Estimates from a network trained on simulations (not calculations):

Calculations on silicon sodium oxide glass (Si<sub>0.71</sub>Na<sub>0.29</sub>O<sub>1.565</sub>) with ML-r²SCAN (remark: a learned potential made the glass) yield a static dielectric constant of 5.18.